- Mg3HgS4 (P-3m1, No. 164): ML-r2SCAN κ_L (avg., isotopically pure, 300 K, r2SCAN-BTE) 4 W/m-K
- Cs3H(SeO3)2 (P-3m1, No. 164): ML-r2SCAN effective mass of holes 6 m₀